A fitted model's guesses (not simulated directly).

| Crystal | Symmetry | Case | Functional | Remark | Result |
|---|---|---|---|---|---|
| In0.3125Al0.6875As/Al0.5Ga0.5As0.5625Sb0.4375 heterostructure, (001) orientation, at the in-plane lattice constant of InP | - | - | ML-HSE06 with spin–orbit coupling | this method failed a lab check | electron barrier from the first layer into the second 0.17 eV |
| CuRuSi2O7 | P1 | - | ML-PBEsol+U | - | electronic permittivity 5.21 |
| Al4PtRhSr2 | Amm2, no. 38 | - | ML-r2SCAN meta-GGA | - | bulk modulus 60 GPa |
| AmCFO3 | P-62m, no. 189 | - | ML-r2SCAN meta-GGA | - | hole mass 12.2 m_e |
| ClMgN | P6_3mc, no. 186 | (20-21) slab | ML-r2SCAN meta-GGA | - | ionization potential 5.79 eV |
| C4Ga4Rh12ScV3 | Imm2, no. 44 | - | ML-r2SCAN meta-GGA | - | plasma frequency 2.27 eV |
| Fe24Si3Sr2Zn26 | I4/mmm, no. 139 | - | ML-DFT (PBEsol) | - | resistivity at 300 K 50 μΩ cm |
| amorphous Ti0.57Al0.27Ge0.16O1.86 | - | - | ML-r2SCAN meta-GGA | a learned potential made the glass | formation energy -2.81 eV/atom |
| SbScSe3 | P2_1/m, no. 11 | O substitutional on Sb | ML-r²SCAN+rVV10 with HSE06 band edges | further charges may be stable | transition level above valence band (0/-1) 0.00 eV |
| TaV2/Si(111) stack, with Ge segregated at the interface | - | - | ML-r²SCAN with HSE06 band edges | this method failed a lab check | electron barrier 0.44 eV |
| amorphous Te0.79Ga0.14Sb0.07 | - | - | an ML model of a learned potential | - | density 5.66 g/cm³ |
| Br4CoCsTl | P2_1/m, no. 11 | - | ML-r²SCAN+U | - | formation energy -1.17 eV/atom |
| AsMgPSn | I2_12_12_1, no. 24 | P vacancy | ML-HSE06 hybrid DFT | further charges may be stable | transition level above valence band (+1/0) 0.69 eV |
| AlF2Se2Y | R-3m, no. 166 | (10-17) slab | ML-r²SCAN+rVV10 | - | ionization potential 6.01 eV |
| CrO4Sn | Pnma, no. 62 | - | ML-HSE06 hybrid DFT | - | predicted band gap 2.33 eV |
| AlBiO6W | P3, no. 143 | - | ML-r2SCAN meta-GGA | - | electronic permittivity by r2SCAN 4.94 |